Rough figures, taken from calculations and perturbed at random

## bixbyite In2O3 (Ia-3), single Zn atom replacing In directly beside Zr on the In sublattice
approximate HSE06 results
remark: the host may rearrange around Zn_In(+1)
binding energy (attraction positive) for Zn_In(+1) + Zr_In(+1) → Zn_In–Zr_In(+2): -0.27 eV